ML-r2SCAN+rVV10 gives AgGaSeO in No. 9 an electron effective mass of 0.176 m_0.

ML-DFT (r2SCAN) gives amorphous Ti71Ba29 oxynitride with 30% N (remark: a learned potential made the glass) a low-frequency dielectric constant of 22.4.

ML-DFT (r2SCAN) predicts that the Sc3Zr2N4(101) surface in No. 12 has an electron work function of 2.71 eV.

ML-r2SCAN+rVV10, quasi-harmonic to first order predicts that Zr2Zn2Sn in No. 162 has an average linear CTE at 300 K (r2SCAN) of 10.7 10⁻⁶/K.

ML-DFT (r2SCAN) predicts that Y2Ru3Al in No. 194 has an incompressibility of 144 GPa.

ML-DFT (PBEsol) predicts that the Ti3Ge(221) surface in No. 223 has a γ_surf of 2.06 J/m².

ML-DFT (r2SCAN) predicts that amorphous La80Ge20 oxynitride with 39% N (remark: a learned potential made the glass) has a formation energy per atom (ΔEf) of -2.34 eV/atom.

ML-DFT (r2SCAN) gives Mg3PN in No. 221 an optical permittivity ε_opt of 7.91.